a-SiO2/a-HfO2 heterostructure with a ternary oxide interlayer of 50 cation% Al and 50 cation% Ra / ML-r2SCAN (remark: a learned potential made the glass; this method failed a lab check; the HfO2 is largely crystalline) / threshold shift: -0.607 V
a-SiO2/a-HfO2 heterostructure with a ternary oxide interlayer of 50 cation% Cs and 50 cation% Hg / ML-r2SCAN (remark: a learned potential made the glass; this method failed a lab check; the HfO2 is largely crystalline) / threshold shift: -1.664 V
a-SiO2/a-HfO2 heterostructure with a ternary oxide interlayer of 75 cation% Tl and 25 cation% Lu / ML-r2SCAN (remark: a learned potential made the glass; this method failed a lab check; the HfO2 is largely crystalline) / threshold shift: -0.972 V
a-SiO2/a-HfO2 heterostructure with a ternary oxide interlayer of 75 cation% Er and 25 cation% Na / ML-r2SCAN (remark: a learned potential made the glass; this method failed a lab check; the HfO2 is largely crystalline) / threshold shift: -0.747 V
a-SiO2/a-HfO2 heterostructure with a ternary oxide interlayer of 75 cation% Nb and 25 cation% Th / ML-r2SCAN (remark: a learned potential made the glass; this method failed a lab check; the HfO2 is largely crystalline) / threshold shift: -0.201 V
a-SiO2/a-HfO2 heterostructure with a ternary oxide interlayer of 75 cation% Sn and 25 cation% Be / ML-r2SCAN (remark: a learned potential made the glass; this method failed a lab check; the HfO2 is largely crystalline) / threshold shift: 0.003 V
a-SiO2/a-HfO2 heterostructure with a ternary oxide interlayer of 75 cation% Yb and 25 cation% Ta / ML-r2SCAN (remark: a learned potential made the glass; this method failed a lab check; the HfO2 is largely crystalline) / threshold shift: -0.171 V
amorphous SiO2/HfO2 with an oxide layer of 75% U and 25% Nb / ML-r2SCAN (remark: a learned potential made the glass; this method failed a lab check; the HfO2 is largely crystalline) / threshold shift: -0.248 V
a-SiO2/a-HfO2 heterostructure with a ternary oxide interlayer of 75 cation% Zr and 25 cation% Rb / ML-r2SCAN (remark: a learned potential made the glass; this method failed a lab check; the HfO2 is largely crystalline) / threshold shift: -0.674 V
amorphous SiO2/HfO2 with an oxide layer of 50% Be and 50% Ga / ML-r2SCAN (remark: a learned potential made the glass; this method failed a lab check; the HfO2 is largely crystalline) / threshold shift: 0.127 V
a-SiO2/a-HfO2 heterostructure with a ternary oxide interlayer of 75 cation% Ga and 25 cation% U / ML-r2SCAN (remark: a learned potential made the glass; this method failed a lab check; the HfO2 is largely crystalline) / threshold shift: 0.070 V
amorphous SiO2/HfO2 with an oxide layer of 75% Sm and 25% Pm / ML-r2SCAN (remark: a learned potential made the glass; this method failed a lab check; the HfO2 is largely crystalline) / threshold shift: -0.512 V
amorphous SiO2/HfO2 with an oxide layer of 50% B and 50% Ca / ML-r2SCAN (remark: a learned potential made the glass; this method failed a lab check; the HfO2 is largely crystalline) / threshold shift: -0.605 V
amorphous SiO2/HfO2 with an oxide layer of 75% Be and 25% Ta / ML-r2SCAN (remark: a learned potential made the glass; this method failed a lab check; the HfO2 is largely crystalline) / threshold shift: 0.103 V
a-SiO2/a-HfO2 heterostructure with a ternary oxide interlayer of 50 cation% Ca and 50 cation% Zr / ML-r2SCAN (remark: a learned potential made the glass; this method failed a lab check; the HfO2 is largely crystalline) / threshold shift: -0.494 V
a-SiO2/a-HfO2 heterostructure with a ternary oxide interlayer of 75 cation% Ca and 25 cation% In / ML-r2SCAN (remark: a learned potential made the glass; this method failed a lab check; the HfO2 is largely crystalline) / threshold shift: -0.733 V
a-SiO2/a-HfO2 (oxide layer: 50% Po + 50% Y, 3.6×10¹⁴ cations/cm²) / ML-r2SCAN (remark: a learned potential made the glass; this method failed a lab check; the HfO2 is largely crystalline) / threshold shift: -0.736 V
amorphous SiO2/HfO2 with an oxide layer of 50% Be and 50% W / ML-r2SCAN (remark: a learned potential made the glass; this method failed a lab check; the HfO2 is largely crystalline) / threshold shift: 0.010 V
a-SiO2/a-HfO2 heterostructure with a ternary oxide interlayer of 75 cation% Sc and 25 cation% Lu / ML-r2SCAN (remark: a learned potential made the glass; this method failed a lab check; the HfO2 is largely crystalline) / threshold shift: -0.145 V
a-SiO2/a-HfO2 heterostructure with a ternary oxide interlayer of 75 cation% Po and 25 cation% Gd / ML-r2SCAN (remark: a learned potential made the glass; this method failed a lab check; the HfO2 is largely crystalline) / threshold shift: -0.795 V
a-SiO2/a-HfO2 heterostructure with a ternary oxide interlayer of 50 cation% Gd and 50 cation% Mg / ML-r2SCAN (remark: a learned potential made the glass; this method failed a lab check; the HfO2 is largely crystalline) / threshold shift: -0.408 V
a-SiO2/a-HfO2 (oxide layer: 50% Lu + 50% Sr, 10.9×10¹⁴ cations/cm²) / ML-r2SCAN (remark: a learned potential made the glass; this method failed a lab check; the HfO2 is largely crystalline) / threshold shift: -0.751 V
a-SiO2/a-HfO2 (oxide layer: 50% Ac + 50% C, 3.6×10¹⁴ cations/cm²) / ML-r2SCAN (remark: a learned potential made the glass; this method failed a lab check; the HfO2 is largely crystalline) / threshold shift: -0.610 V
TeO_x-inserted amorphous SiO2/HfO2 at a cation dose of 10.9×10¹⁴ cm⁻² / ML-r2SCAN (remark: a learned potential made the glass; this method failed a lab check; the HfO2 is largely crystalline) / threshold shift: -0.913 V